Surrogate-model predictions

polar orthorhombic HfO2, Zr-on-Hf substitution next to an extra Fe atom between lattice sites
functional: estimated HSE06
binding energy (positive if they attract) (Fermi level at mid-gap): 0.01 eV